A fitted model's guesses:

We ran ML-r²SCAN on Li$_2$Pt$_6$Cu (P-1, no. 2) and found that its plasma frequency ω$_p$ is 3.98 eV. We ran ML-r²SCAN on Y3MgAl8Ag32 (Pmm2) and found that its plasma frequency ω$_p$ is 4.38 eV. We ran ML-r²SCAN on FeBeB2 (Amm2) and found that its plasma frequency ω$_p$ is 2.96 eV. We ran ML-r²SCAN on Ca$_{18}$TiZn$_8$SnPd$_7$ (I4mm, no. 107) and found that its plasma frequency ω$_p$ is 2.27 eV. We ran ML-r²SCAN+rVV10 on Na5Ce3Se8 (R-3m) and found that its plasma frequency ω$_p$ is 0.36 eV. When SrAg$_2$Ga (Pnma, no. 62) is calculated with ML-r²SCAN, the plasma frequency ω$_p$ is 2.67 eV. We ran ML-r²SCAN on Hf2Ta2C3 (C2/m) and found that its plasma frequency ω$_p$ is 3.89 eV. When Ni4Zn3Ga (I4mm) is calculated with ML-r²SCAN, the plasma frequency ω$_p$ is 5.78 eV. We ran ML-r²SCAN on MnAl$_4$Ni$_{14}$AgGeSb$_4$ (P-43m, no. 215) and found that its plasma frequency ω$_p$ is 3.73 eV. We ran ML-r²SCAN on CuGa$_2$Se$_3$S (P1, no. 1) and found that its plasma frequency ω$_p$ is 2.18 eV. We ran ML-r²SCAN on TiCo$_6$Si$_6$ (P6/mmm, no. 191) and found that its plasma frequency ω$_p$ is 3.28 eV. When ThBiSb (Pmmm) is calculated with ML-r²SCAN, the plasma frequency ω$_p$ is 4.16 eV.